Surrogate-model predictions

wurtzite ZnO, S substituting for O paired with Ti at a Zn site / ML-estimated HSE06 (remark: shallow levels aren't counted) / energy of the +2/+1 transition above the valence band top: 2.19 eV
baddeleyite-type HfO2, nearest-neighbor pair of Te replacing an O atom and substitutional Ta on the Hf sublattice / ML-HSE06 (remark: shallow levels aren't counted) / location of ε(+5/+3) above the valence band edge: 1.08 eV
wurtzite GaN, interstitial H next to an extra, interstitial Li atom / ML-estimated HSE06 (remark: shallow levels aren't counted) / transition level above valence band (+2/0): 2.21 eV
hafnon, HfSiO4, Be_Si-Cl_O pair / ML-predicted HSE06 (remark: shallow levels aren't counted) / +2/+1 ionization level above the VBM: 0.46 eV
rhombohedral LaAlO3, W_La-N_i complex / ML-HSE06 (remark: shallow levels aren't counted) / thermodynamic charge transition level (+1/0) from the valence band: 3.48 eV
2H-MoS2 (P63/mmc), Al on Mo's site next to Sc on Mo's site / ML-predicted HSE06 (remark: shallow levels aren't counted) / transition level above valence band (-1/-2): 0.31 eV
4H-SiC, Pt on Si's site next to a vacancy of Si / estimated HSE06 (remark: shallow levels aren't counted) / 0/-1 ionization level above the VBM: 1.33 eV
alpha-Al2O3 (R-3c), W_Al substitutional defect and substitutional Sn on the Al site side by side / estimated HSE06 (remark: shallow levels aren't counted) / +1/0 charge-state transition energy above the VBM: 5.25 eV
antiferrodistortive strontium titanium oxide, pair made of Zn substituting for Sr and the vanadium interstitial / ML-estimated HSE06 (remark: shallow levels aren't counted) / (+4/+3) CTL above the VBM: 0.26 eV
crystalline InGaZnO4, with Ga and Zn ordered in rows, silver replacing a gallium atom paired with a lithium interstitial / estimated HSE06 (remark: shallow levels aren't counted) / transition level above valence band (+1/0): 0.55 eV
β-Ga2O3, 1NN complex of In on the Ga sublattice with the Na_Ga substitutional defect / estimated HSE06 (remark: shallow levels aren't counted) / ε(0/-1) referenced to the valence band edge: 1.18 eV
HfZrO4 (Pc), complex of the P-on-O substitution and a single Ta atom replacing Hf at nearest-neighbour separation, an ordered alloy / ML-estimated HSE06 (remark: shallow levels aren't counted) / ε(+8/+6) − E_V: 1.22 eV
monoclinic ZrO2, Be on the Zr sublattice as a nearest neighbour of Si at a site normally held by Zr / ML-predicted HSE06 (remark: shallow levels aren't counted) / transition level for -2/-3 relative to the VBM: 5.11 eV
cuprite Cu2O, In replacing a Cu atom next to Na on the Cu site / surrogate HSE06 (remark: shallow levels aren't counted) / transition level above valence band (+1/0): 1.24 eV
rutile SnO2 (P42/mnm), 1NN complex of Ca occupying one Sn site with F occupying one O site / ML-estimated HSE06 (remark: shallow levels aren't counted) / ε(0/-1) − E_V: 0.91 eV
zinc-blende InP, complex of a F_i interstitial and an O_i interstitial / ML-predicted HSE06 (remark: shallow levels aren't counted) / +1/-1 level relative to the VBM: 0.36 eV
wurtzite AlN, Ga substituting for Al and a single As atom replacing N side by side / surrogate HSE06 (remark: shallow levels aren't counted) / transition level above valence band (+1/0): 1.3 eV
zinc-blende GaAs, interstitial iron paired with interstitial vanadium / ML-HSE (remark: shallow levels aren't counted) / (+/0) charge transition level above the VBM: 1.11 eV
bixbyite In2O3, Fe_i-Li_i complex / ML-predicted HSE06 (remark: shallow levels aren't counted) / transition level above valence band (+2/+1): 2.15 eV
anatase TiO2 (I41/amd), Lu on Ti's site next to Na on Ti's site / ML-estimated HSE06 (remark: shallow levels aren't counted) / ε(-2/-4) above the valence band maximum: 1.64 eV
zinc-blende SiGe (F-43m), one Sn atom in place of a host Si atom adjacent to the Si monovacancy, an ordered alloy / ML-HSE06 (remark: shallow levels aren't counted) / location of ε(-2/-3) above the valence band edge: 1.08 eV
cubic Y2O3, Al substituting for Y paired with Ta in place of one Y atom / surrogate HSE06 (remark: shallow levels aren't counted) / energy of the +1/0 transition above the valence band top: 4.84 eV
α-quartz SiO2, Fe at a site normally held by Si in the first coordination shell of Fe on the Si sublattice / ML-estimated HSE06 (remark: shallow levels aren't counted) / thermodynamic +2/+1 level above the valence band: 0.02 eV
silicon, extra Na atom between lattice sites and an extra Mn atom between lattice sites side by side / surrogate HSE06 (remark: shallow levels aren't counted) / location of ε(+2/+1) above the valence band edge: 0.65 eV